Estimated by a model fitted to DFT

Crystal; Theory; Remark; Work of separation per unit area [J m⁻²]
Pm-3m TiIr3(111) on R-3 MgPdF6(0001); ML-predicted r2SCAN+rVV10; this method failed a lab check: work of separation; 3.5